compound & space group & theory & k-linear spin-splitting coefficient of the valence band [eV Å] \\
\hline
Rb5I4Cl & Immm & ML-r2SCAN + spin-orbit coupling & 0.0000 \\
F$_{2}$NaO$_{2}$V & P$\bar{1}$, No. 2 & ML-r2SCAN + spin-orbit coupling & 0.0000 \\
O$_{8}$P$_{2}$Ra$_{3}$ & C2, No. 5 & ML-r2SCAN + spin-orbit coupling & 0.0875 \\
BF$_{6}$KMg & P$\bar{1}$, No. 2 & ML-r2SCAN + spin-orbit coupling & 0.0000 \\
Ca3LaHfTaO9 & P21/c & ML-r2SCAN + spin-orbit coupling & 0.0000 \\
O$_{5}$Sm$_{3}$ & P$\bar{1}$, No. 2 & ML-r2SCAN + spin-orbit coupling & 0.0000 \\
S$_{4}$Sc$_{2}$Sr & Cmcm, No. 63 & ML-r2SCAN + spin-orbit coupling & 0.0000 \\
F$_{6}$Ir$_{2}$O$_{9}$TiY$_{4}$ & Cmcm, No. 63 & ML-r2SCAN + spin-orbit coupling & 0.0000 \\
Br$_{4}$CaCsRb & I$\bar{4}$, No. 82 & ML-r2SCAN + spin-orbit coupling & 0.0972 \\
Ga$_{2}$O$_{5}$Si & P31m, No. 157 & ML-r2SCAN + spin-orbit coupling & 0.0260 \\
Li$_{2}$O$_{6}$SeZn$_{2}$ & C2/m, No. 12 & ML-r2SCAN + spin-orbit coupling & 0.0000 \\
Ra2AlIn4BrO9 & P21/c & ML-r2SCAN + spin-orbit coupling & 0.0000 \\
Cs2CrMoH4N2O6 & P-1 & ML-r2SCAN + spin-orbit coupling & 0.0000 \\
CaSSe$_{3}$Sr$_{3}$ & Cmmm, No. 65 & ML-r2SCAN + spin-orbit coupling & 0.0000 \\
Br$_{9}$Cs$_{3}$Ru$_{2}$ & P6$_{3}$/mmc, No. 194 & ML-r2SCAN + spin-orbit coupling & 0.0000 \\
C$_{10}$H$_{14}$N$_{3}$RbO$_{5}$Se & P$\bar{1}$, No. 2 & ML-r2SCAN + spin-orbit coupling & 0.0000 \\